These calculated values have been blurred a little, so none is exact

Formula, Symmetry, Case, Theory, Remark, Result
diamond cubic elemental silicon, -, C(Si)–S(Si) pair, approximate hybrid DFT (HSE06), -, E_bind (energy released on pairing) for (C(Si)–S(Si)) (q = +1) from C(Si) (q = 0) + S(Si) (q = +1) 0.39 eV
monoclinic zirconium(IV) oxide, -, C(O)–La(Zr) pair, approximate hybrid DFT (HSE06), the host may rearrange around C_O–La_Zr(+5); C_O–La_Zr(+5) may not be converged; C_O(+6) may not be converged, E_bind (energy released on pairing) for (C(O)–La(Zr)) (q = +5) from C(O) (q = +6) + La(Zr) (q = -1) 1.45 eV
cubic diamond (carbon), -, P(C)–C(i) pair, approximate hybrid DFT (HSE06), -, E_bind (energy released on pairing) for (P(C)–C(i)) (q = +2) from P(C) (q = +1) + C(i) (q = +1) -0.09 eV
hexagonal gallium mononitride, -, Mg(Ga)–v(Ga) pair, approximate hybrid DFT (HSE06), the host may rearrange around Mg_Ga–v_Ga(0); Mg_Ga–v_Ga can rearrange into a lower defect, E_bind (energy released on pairing) for (Mg(Ga)–v(Ga)) (q = 0) from Mg(Ga) (q = -1) + v(Ga) (q = +1) 0.44 eV
rutile tin(IV) oxide, -, Ga(Sn)–In(Sn) pair, approximate hybrid DFT (HSE06), the host may rearrange around Ga_Sn–In_Sn(0), E_bind (energy released on pairing) for Fermi level at the valence band maximum 0.61 eV
corundum (aluminum(III) oxide), -, F(O)–v(O) pair, approximate hybrid DFT (HSE06), -, E_bind (energy released on pairing) for (F(O)–v(O)) (q = +3) from F(O) (q = +1) + v(O) (q = +2) -0.61 eV
wurtzite aluminium nitride, P6_3mc, C(N)–Li(Al) pair, approximate hybrid DFT (HSE06), C_N–Li_Al can rearrange into a lower defect, E_bind (energy released on pairing) for Fermi level at the conduction band minimum -1.51 eV
ZB indium monophosphide, -, Se(P)–v(In) pair, approximate hybrid DFT (HSE06), Se_P–v_In can rearrange into a lower defect; v_In can rearrange into a lower defect, E_bind (energy released on pairing) for (Se(P)–v(In)) (q = -1) from Se(P) (q = +1) + v(In) (q = -2) 1.13 eV